Estimates, from a fitted model

For each compound: ML-estimated high-frequency dielectric constant; ML-estimated hardness [GPa]; ML-estimated heat conductivity [W m⁻¹ K⁻¹]; ML-estimated formation energy [eV/atom]
Na6NiSe4 | 4.27 1.6 1.4 -1.04
O4Sm2Sr | 4.05 6.3 2.0 -3.58
CdBi0.26Sb1.74Te4 | 30.0 0.60 0.64 -0.23
Se0.47Te0.53 | 16.5 0.9 1.7 -0.02
Al5AgS8 | 4.91 3.6 2.3 -1.22
Br3Cs2IPb | 3.83 0.38 0.33 -1.51
Cs2Cr2O7 | 3.06 1.6 1.3 -1.97
AgBrF6 | 3.08 1.1 0.71 -0.96
GeP2S6 | 5.2 1.4 2.8 -0.33
MnBi0.28Sb1.72Te4 | 30.0 0.8 1.1 -0.25
SbF5 | 2.03 1.5 2.6 -2.26
Cd0.88Mg0.12O | 4.64 4.3 4.8 -1.50
Rh2Se4Zn | 11.3 4.0 3.9 -0.58
Fd-3m CoGa2S4 | 6.6 4.7 3.4 -0.83
P3121 ScSbO4 | 3.96 9 15 -2.62